Calculated results with some random noise added

monoclinic hafnium dioxide, strontium on the hafnium site paired with magnesium on the hafnium site
functional: approximate HSE06
remark: the host may rearrange around Mg_Hf–Sr_Hf(0); the host may rearrange around Mg_Hf–Sr_Hf(-2)
trap level E_t − E_v (0/-2): 1.04 eV

wurtzite gallium mononitride, silicon on the gallium site paired with aluminum on the gallium site
functional: approximate HSE06
E_bind (E_F at the VBM, energy released on pairing): 0.07 eV

zincblende Si0.5Ge0.5 in F-43m, No. 216, phosphorus on the germanium site paired with gallium on the silicon site, ordered alloy
functional: approximate HSE06
E_bind (E_F at the VBM, energy released on pairing): 0.77 eV

HfZrO4 in Pc, F on O's site next to W on Hf's site, an ordered alloy
functional: approximate HSE06
remark: some electrons of F_O–W_Hf(-2) may be the host's own; some electrons of F_O–W_Hf(-5) may be the host's own; F_O–W_Hf(-5) may not be converged
trap level E_t − E_v (-2/-5): 5.23 eV

corundum (aluminium oxide), titanium on the aluminum site paired with carbon on the oxygen site
functional: approximate HSE06
remark: C_O–Ti_Al(+4) may not be converged
trap level E_t − E_v (+4/+3): 1.28 eV

alpha-quartz silicon(IV) oxide in P3221, No. 154, phosphorus on the silicon site paired with phosphorus on the silicon site
functional: approximate HSE06
remark: the host may rearrange around P_Si–P_Si(0)
E_bind ((P_Si–P_Si)^0 formed from P_Si^-1 + P_Si^+1, energy released on pairing): 2.05 eV

MoS2 in P63/mmc, K migration by the interstitial mechanism, bulk 2H, charge +1
functional: approximate r2SCAN
remark: r2SCAN's barrier changed by -0.35 eV from the smaller supercell to the larger, so it may not be converged in the cell's size
energy barrier for migration within the (0 0 1) plane: 1.22 eV

zinc-blende ZnSe in F-43m, vacancy of Se next to a vacancy of Zn
functional: approximate HSE06
trap level E_t − E_v (+1/0): 0.44 eV

cubic BAs in F-43m, Be on B's site next to a vacancy of As
functional: approximate HSE06
remark: Be_B–v_As can rearrange into a lower defect; v_As(0) can rearrange into a lower defect
E_bind (E_F at midgap, energy released on pairing): 1.05 eV

beta-trisilicon tetranitride, magnesium on the silicon site paired with hafnium on the silicon site
functional: approximate HSE06
trap depth E_c − E_t (0/-1): 4.54 eV

wurtzite aluminium nitride in P63mc, No. 186, nitrogen self-interstitial paired with a nitrogen self-interstitial
functional: approximate HSE06
E_bind (E_F at the VBM, energy released on pairing): 1.02 eV

4H-carborundum in P63mc, No. 186, germanium on the silicon site paired with a carbon-on-silicon antisite defect
functional: approximate HSE06
E_bind (neutral defects, energy released on pairing): -0.27 eV

monoclinic zirconium oxide, silicon on the zirconium site paired with calcium on the zirconium site
functional: approximate HSE06
remark: the host may rearrange around Ca_Zr–Si_Zr(0); the host may rearrange around Ca_Zr(0)
E_bind (neutral defects, energy released on pairing): 0.84 eV

monoclinic gallia, gallium vacancy paired with beryllium on the gallium site
functional: approximate HSE06
remark: Be_Ga–v_Ga(0) can rearrange into a lower defect; Be_Ga–v_Ga can rearrange into a lower defect; v_Ga(+1) can rearrange into a lower defect; the host may rearrange around v_Ga(+1); v_Ga can rearrange into a lower defect
E_bind ((Be_Ga–V_Ga)^0 formed from Be_Ga^-1 + V_Ga^+1, energy released on pairing): 0.22 eV

yttrium oxide fluoride in R-3m, No. 166, diffusion of the Si_Y-V_Y complex, rhombohedral, -2 charge state
functional: approximate HSE06
energy barrier for migration within the (0 0 1) plane: 2.86 eV

diamond-cubic germanium, substitutional antimony impurity paired with a substitutional phosphorus impurity
functional: approximate HSE06
E_bind (E_F at midgap, energy released on pairing): -0.41 eV

diamond cubic Si in Fd-3m, Au on Si's site next to In on Si's site
functional: approximate HSE06
trap level E_t − E_v (-1/-2): 1.28 eV

CaF2 in Fm-3m, O on F's site next to O on F's site
functional: approximate HSE06
E_bind ((O_F–O_F)^-2 formed from O_F^-1 + O_F^-1, energy released on pairing): -0.6 eV

indium gallium zinc oxide in P2/m, No. 10, hafnium on the indium site paired with hafnium on the indium site, ordered alloy
functional: approximate HSE06
E_bind ((Hf_In–Hf_In)^+2 formed from Hf_In^+1 + Hf_In^+1, energy released on pairing): 0.12 eV

lanthanum aluminum oxide in R-3c, No. 167, carbon hopping between interstitial positions, rhombohedral, -2 charge state
functional: approximate r2SCAN
migration barrier in all three dimensions: 1.88 eV

cubic Y2O3 in Ia-3, Si on Y's site next to a vacancy of O
functional: approximate HSE06
E_bind ((Si_Y–V_O)^+3 formed from Si_Y^+1 + V_O^+2, energy released on pairing): 1.12 eV

zinc telluride in F-43m, No. 216, nitrogen on the tellurium site paired with chlorine on the tellurium site
functional: approximate HSE06
remark: the host may rearrange around Cl_Te–N_Te(-2)
trap level E_t − E_v (0/-2): 1.61 eV

h-BN in P63/mmc, B vacancy
functional: approximate HSE06
remark: v_B can rearrange into a lower defect
trap level E_t − E_v (-1/-2): 3.56 eV

anatase titanium(IV) oxide, yttrium on the titanium site paired with nitrogen on the oxygen site
functional: approximate HSE06
remark: N_O–Y_Ti(+6) may not be converged; the host may rearrange around N_O–Y_Ti(+6); the host may rearrange around N_O(+7); N_O(+7) may not be converged
E_bind ((N_O–Y_Ti)^+6 formed from N_O^+7 + Y_Ti^-1, energy released on pairing): -0.27 eV